Estimated by a model fitted to DFT

film of hexagonal Zr₂InN (0001) on cubic BaMoO₃ (100) | surrogate r²SCAN+rVV10 | work of separation per unit area: 3.6 J m⁻²
film of tetragonal TaMoN (001) on cubic CeO₂ (110) | surrogate r²SCAN+rVV10 (remark: this method failed a lab check: work of separation) | work of separation per unit area: 1.9 J m⁻²
I4/mmm Th2N2Te(103) on P42/mnm FeGa3(101) | surrogate r²SCAN+rVV10 | work of separation per unit area: 1.4 J m⁻²
Pm-3m SrTiO3(110) on Amm2 BaTiO3(100) | surrogate r²SCAN+rVV10 | work of separation per unit area: 1.3 J m⁻²
Ba (110) on spinel-structured MgGa₂O₄ (001) | surrogate r²SCAN+rVV10 (remark: this method failed a lab check: a work of adhesion's change between two substrates) | interface separation energy: 1.2 J m⁻²
Pm-3m ThRh3(110) on Pnnm InS(101) | surrogate r²SCAN+rVV10 (remark: this method failed a lab check: work of separation) | work of separation per unit area: 2.4 J m⁻²
P63mc MoN(10-11) on Fd-3m LaPt2(110) | surrogate r²SCAN+rVV10 | work of separation per unit area: 3.1 J m⁻²
film of hexagonal Zn (0001) on rhombohedral Ni₃C (01-12) | surrogate r²SCAN+rVV10 | work of separation per unit area: 3.8 J m⁻²